Estimates for ideal, clean interfaces

According to ML-predicted r²SCAN+rVV10, P42/mnm Ti2N(110) on R32 Ni3Se2(10-11) has a work of separation (WoS) of 3.63 J/m^2.
At the ML-predicted r²SCAN+rVV10 level, Nb(110) [Im-3m] on LaS(100) [Fm-3m] shows a work of separation (WoS) of 1.86 J/m^2.
According to ML-predicted r²SCAN+rVV10, NbPd3(001) [I4/mmm] on Si(111) [Fd-3m] (remark: this method failed a lab check: work of separation) has a work of separation (WoS) of 3.61 J/m^2.
According to ML-predicted r²SCAN+rVV10, the interface between Al3Sc(111) and O-terminated delafossite-structured PtCoO2(0001) (remark: this method has passed no lab check, and failed one on pairs that react) has an interfacial cleavage energy of 4.34 J/m^2.
According to ML-predicted r²SCAN+rVV10, LaCu2(10-11) [P6/mmm] on AuZn(100) [Pm-3m] has a work of separation (WoS) of 2.49 J/m^2.
According to ML-predicted r²SCAN+rVV10, ZrMo2(110) [Fd-3m] on InAs(110) [F-43m] (remark: this method failed a lab check: work of separation) has a work of separation (WoS) of 2.67 J/m^2.
At the ML-predicted r²SCAN+rVV10 level, Im-3m Fe(110) on Cmc21 Zn2PN3(100) (remark: this method failed a lab check: work of separation) shows a work of separation (WoS) of 1.85 J/m^2.
According to ML-predicted r²SCAN+rVV10, the interface between In(101) and MnP-structured PdSi(111) (remark: this method has passed no lab check, and failed one on pairs that react) has an interfacial cleavage energy of 1.68 J/m^2.
At the ML-predicted r²SCAN+rVV10 level, the interface between Os(0001) and wurtzite-structured AlN(10−10) (remark: this method failed its lab check) shows an interfacial cleavage energy of 2.95 J/m^2.
At the ML-predicted r²SCAN+rVV10 level, TiGe2(111) [Fddd] on BaSnO3(110) [Pm-3m] (remark: this method failed a lab check: work of separation) shows a work of separation (WoS) of 1.42 J/m^2.
According to ML-predicted r²SCAN+rVV10, Nb3Se4(11-20) [P6_3/m] on Pb(111) [Fm-3m] has a work of separation (WoS) of 0.74 J/m^2.
At the ML-predicted r²SCAN+rVV10 level, Fd-3m TiW(100) [bcc (100)] on Cmcm YGe3(010) shows a work of separation (WoS) of 3.7 J/m^2.